Calculated results with some random noise added

According to approximate HSE06, a single S atom replacing O adjacent to Sr occupying one Hf site in monoclinic HfO2 (space group P21/c) has a binding energy (positive if they attract) (S_O(0) + Sr_Hf(-2) → S_O–Sr_Hf(-2)) of 0.15 eV.